Machine-learning estimates, not calculations

| Formula | Space group | System | Theory | Result |
|---|---|---|---|---|
| zinc-blende GaAs | - | As_Ga-Lu_Ga pair | estimated HSE06 | defect-pair binding energy for As_Ga(+1) + Lu_Ga(0) → As_Ga–Lu_Ga(+1) 0.09 eV |
| α-Al2O3 | - | Lu_Al-O_i pair | surrogate HSE06 | binding energy associated with Lu_Al(0) + O_i(-2) → Lu_Al–O_i(-2) 0.89 eV |
| polar orthorhombic HfO2 | - | Lu_Hf-Ti_Hf complex | ML-HSE06 | binding energy for Lu_Hf(-1) + Ti_Hf(-1) → Lu_Hf–Ti_Hf(-2) -0.11 eV |
| beta-Ga2O3 | C2/m | complex of Mo replacing a Ga atom and a Zr_Ga substitution | surrogate HSE06 | stabilization energy of the pair in Mo_Ga(0) + Zr_Ga(+1) → Mo_Ga–Zr_Ga(+1) 0.08 eV |
| c-In2O3 | - | nearest-neighbour pair of a single O interstitial and Fe on the In sublattice | ML-HSE06 | binding energy (positive if they attract) (between neutral defects) 0.39 eV |
| InGaZnO4 | P2/m | substitutional Be on the Ga site directly beside Al on the Zn sublattice, an ordered alloy | ML-estimated HSE06 | binding energy (positive if they attract) (between neutral defects) 2.63 eV |
| CuAu-I ordered InGaAs2 | - | I substituting for As next to Nb in place of one In atom, an ordered alloy | ML-estimated HSE06 | binding energy (positive if they attract) (between neutral defects) 0.34 eV |
| rutile GeO2 | - | As replacing an O atom next to Ca at a Ge site | ML-HSE06 | complex binding energy with E_F at the conduction band's bottom -0.92 eV |